cubic CuLaSrZn (F4̄3m) | ML-r2SCAN | absorptive part of the interband relative permittivity at 5 eV 5.6
rhombohedral Al₃HfPd₄ (R3̄m) | ML-r2SCAN | absorptive part of the interband relative permittivity at 5 eV 8.2